Estimated by a model fitted to DFT

Compound & Method & Remark & Work of interfacial separation [J m-2] \\
\hline
NbRh₃(100) (Pm3̄m) deposited on ZrC(100) (Fm3̄m) & estimated r2SCAN+rVV10 & - & 3.19 \\
Zr₃GeO₈(103) (I4̄2m) deposited on TlAgTe(001) (Pnma) & estimated r2SCAN+rVV10 & - & 0.9 \\
CoSn₂(101) (I4/mcm) deposited on HfSe₂(0001) (P3̄m1) & estimated r2SCAN+rVV10 & this method failed a lab check: work of separation & 0.36 \\
NbIr₃(111) (Pm3̄m) deposited on NbRh₃(110) (Pm3̄m) & estimated r2SCAN+rVV10 & - & 4.56 \\
Ti₆Ge₅(010) (Ibam) deposited on CaTiO₃(100) (Pnma) & estimated r2SCAN+rVV10 & this method failed a lab check: work of separation & 1.92 \\
Ho(101̄1) (P6₃/mmc) deposited on RbDyO₂(101̄1) (R3̄m) & estimated r2SCAN+rVV10 & this method failed a lab check: work of separation & 1.47 \\
RhF₃(011̄2) (R3̄c) deposited on AlInN₂(010) (Pmc2₁) [wurtzite (10-10)] & estimated r2SCAN+rVV10 & - & 1.73 \\
YRh₂(100) (Fd3̄m) deposited on ScRh₃(100) (Pm3̄m) & estimated r2SCAN+rVV10 & - & 4.13 \\
Fd-3m LaRh2(111) on C2/c CaGa4O7(100) & estimated r2SCAN+rVV10 & this method failed a lab check: work of separation & 3.15 \\
HoTl(111) (Pm3̄m) deposited on GaN(110) (F4̄3m) & estimated r2SCAN+rVV10 & this method failed a lab check: work of separation & 2.33 \\
P4/mmm TaRu(110) on Fm-3m HfC(100) & estimated r2SCAN+rVV10 & - & 3.75 \\
CuS₂(110) (Pa3̄) deposited on HfGe₂(021) (Cmcm) & estimated r2SCAN+rVV10 & - & 1.39 \\